Output of a DFT surrogate for possibly hypothetical materials (not simulated directly):

Compound & Symmetry & Case & Method & Remark & Result \\
\hline
monoclinic Ba2SrO3 & C2 & - & ML-r²SCAN & - & predicted band gap 2.83 eV \\
NaHf5N7 & Cmcm & (130) surface & ML-r²SCAN & - & ionization potential 3.88 eV \\
orthorhombic V2PdNi & Cmmm & - & ML-GGA-PBEsol & - & energy of formation -0.19 eV per atom \\
MgGa2O4(001) (spinel structure) with a Rh(111) overlayer & - & - & ML-r²SCAN+rVV10 with HSE06 band edges & - & electron barrier 1.90 eV \\
rhombohedral Cs2La2CeS6 & R-3 & - & ML-r²SCAN+rVV10 & - & predicted band gap 1.52 eV \\
PbBi4SeS2 & P2/m & - & ML-r²SCAN & - & energy of formation -0.25 eV per atom \\
rhombohedral BaSr6V4O17 & R-3m & - & ML-r²SCAN & without LO-TO splitting & top optical phonon 906 cm⁻¹ \\
orthorhombic NbPd3Te & Amm2 & - & ML-r²SCAN & - & shear modulus 27.7 GPa \\
Ba in Au at 700 K & - & - & ML-r²SCAN & - & free energy of segregation to grain boundaries -1.61 eV \\
amorphous Ta70W30 oxide & - & - & ML-r²SCAN with HSE06's shift & a learned potential made the glass; this method failed a lab check & predicted Tauc gap 4.18 eV \\
SrRuO3(101) deposited on YBO3(100) & - & - & ML-r²SCAN+rVV10 with HSE06 band edges & this method failed a lab check & electron barrier 4.17 eV \\
rhombohedral CaTa4NiSe4O8 & R-3m & - & ML-r²SCAN+rVV10 & - & bulk modulus 103 GPa \\